rhombohedral RbDyO2 (0001) covered by tetragonal Nb3B2 (110) by ML-r2SCAN+rVV10 (remark: this method failed a lab check) => work of separation 0.40 J/m²
Sr2MnNbO6 (C2/c, No. 15) by ML-r2SCAN+U => hole mass 1.04 m_e
Ru (P63/mmc), dilute Sn solute by ML-r2SCAN => heat of solution from its element 0.83 eV
Zr2Ir(102) surface (Pnma, No. 62) by ML-r2SCAN => surface energy 1.91 J/m2
In0.97Si0.03O1.52 glass by ML-r2SCAN+rVV10 (remark: a learned potential made the glass) => formation energy -1.82 eV/atom
Ge3Te3IrPt2(110) surface (Cmcm, No. 63) by ML-r2SCAN+rVV10 => work function 4.77 eV
SrY2LaPt (Pmm2, No. 25), neutral Y vacancy (V(Y)), in the yttrium-rich limit by ML-r2SCAN => formation energy 1.70 eV
NaFeTi3O8 (Cm, No. 8) by ML-HSE06 => estimated band gap 3.75 eV
TiPtP(0001) surface (P-6m2, No. 187) by ML-r2SCAN => surface energy 1.40 J/m2
KNa2BN2 (I4/mmm, No. 139) by ML-r2SCAN+rVV10 => electron effective mass 0.42 m_e
Ge0.06Si0.94 glass by an ML model of a learned potential => density 3.94 g/cm³
Mn6Al3GaB2 (Cm, No. 8) by ML-r2SCAN => estimated band gap 0.00 eV